Machine-learning estimates, not calculations

We ran ML-estimated DFT (r2SCAN) on diffusion of interstitial Br in zircon-type ZrSiO4 (q = +1) and found that its migration barrier is 0.27 eV.

We ran ML-estimated DFT (r2SCAN) on Te-vacancy-assisted migration of Te-site As in zincblende ZnTe (q = -1) and found that its migration barrier is 2.04 eV.

When Si-vacancy-assisted migration of Si-site O in 4H-SiC (q = +2) is calculated with estimated hybrid DFT (HSE06), the migration barrier is 7.57 eV.

We ran estimated hybrid DFT (HSE06) on diffusion of interstitial Au in zircon-type HfSiO4 (q = +3) and found that its migration barrier is 1.07 eV.

When Ni-vacancy-assisted migration of Ni-site Fe in fluorite-type NiSi2 is calculated with ML-predicted DFT (r2SCAN), the migration barrier is 3.59 eV.

We ran ML-estimated hybrid DFT (HSE06) on O-vacancy-assisted migration of O-site N in garnet Y3Al5O12 (q = +3) and found that its migration barrier is 1.39 eV.

When diffusion of interstitial Sr in β-Si3N4 (q = +2) is calculated with ML-estimated hybrid DFT (HSE06), the migration barrier is 0.18 eV.

We ran ML-predicted hybrid DFT (HSE06) on diffusion of interstitial Re in wurtzite GaN (q = +2) and found that its migration barrier is 1.5 eV.

When Ta migration by the interstitial mechanism in SrTiO3 (I4/mcm) (tetragonal, charge +2) is calculated with estimated DFT (r2SCAN), the migration barrier is 2.16 eV.

We ran ML-predicted DFT (r2SCAN) on Ge-vacancy-assisted migration of Ge-site Ba in diamond-cubic Ge (q = +2) and found that its migration barrier is 1.98 eV.

We ran ML-estimated DFT (r2SCAN) on diffusion of interstitial Zn in monoclinic ZrO2 (q = +2) and found that its migration barrier is 2.18 eV.